Crystal  Space group  Method  Refractive index extrapolated to infinite wavelength
Na1 Pu1 Rb1 S3  Cmcm  ML-r2SCAN+rVV10 shifted to the HSE06 gap  2.29
Ba1 H1 K1 O2  Cmcm  ML-r2SCAN+rVV10 shifted to the HSE06 gap  1.71
Ge1 Mo4 O16 Zr1  Pc  ML-r2SCAN shifted to the HSE06 gap  2.11
MgBi2O4  R3c  ML-r2SCAN+U shifted to the HSE06 gap  2.27
Be1 Ge1 S2  Pmc21  ML-r2SCAN+rVV10 shifted to the HSE06 gap  2.83
Ho1 In1 O3  Pnma  ML-r2SCAN shifted to the HSE06 gap  2.00
Ba3Hf5Cd2F30  P21/c  ML-r2SCAN shifted to the HSE06 gap  1.545
Br1 F6 Na1 Tl2  R-3m  ML-r2SCAN+U shifted to the HSE06 gap  1.71
F6 Mg1 Mn2  P42/mnm  ML-r2SCAN+U shifted to the HSE06 gap  1.460
Cl1 I1 Na4 O1  P-1  ML-r2SCAN+rVV10 shifted to the HSE06 gap  1.68
As1 Cu1 H1 O4  R-3  ML-r2SCAN shifted to the HSE06 gap  1.67
C3 O9 Rb6 Sc2 Y4  C2/m  ML-r2SCAN shifted to the HSE06 gap  2.01
Ca1 Co1 Fe2 O24 P6 Ti3  P1  ML-r2SCAN+U shifted to the HSE06 gap  1.82
Br7 Cl5 Cs2 Li2 Te1  P1  ML-r2SCAN+rVV10 shifted to the HSE06 gap  2.07
Ba1 O3 Sr2  P1  ML-r2SCAN+rVV10 shifted to the HSE06 gap  1.88
Br5 Mn1 Rb3  I4/mcm  ML-r2SCAN+U+rVV10 shifted to the HSE06 gap  1.70